Crystal	Space group	System	Method	Remark	Result
In<sub>0.73</sub>Te<sub>0.27</sub>O<sub>1.64</sub> glass	-	-	ML-r2SCAN meta-GGA	a learned potential made the glass	static dielectric constant ε<sub>0</sub> 16.9
SrPdTe	F-43m	-	ML-r2SCAN+rVV10	-	formation enthalpy -1.20 eV/atom
RbCsGeCl<sub>4</sub>	I4mm	-	ML-r2SCAN+rVV10	-	electron effective mass 0.34 m_e
Pd(111) deposited on Na<sub>2</sub>O(110)	-	-	ML-r2SCAN+rVV10	this method failed a lab check	W<sub>sep</sub> 1.25 J m⁻²
ZnSiP	P3m1	-	ML-HSE06 hybrid DFT	-	predicted electronic band gap 0.00 eV
V3MoN4	P63/mmc	(10-10) surface	ML-r2SCAN meta-GGA	-	work function φ 4.51 eV
MgCl<sub>2</sub>(0001)/OsAs<sub>2</sub>(010)	-	-	ML-r2SCAN+rVV10	this method failed a lab check	W<sub>sep</sub> 0.19 J m⁻²
Al<sub>4</sub>PtIr<sub>3</sub>La<sub>2</sub>	P-4m2	-	ML-r2SCAN meta-GGA	-	predicted electronic band gap 0.00 eV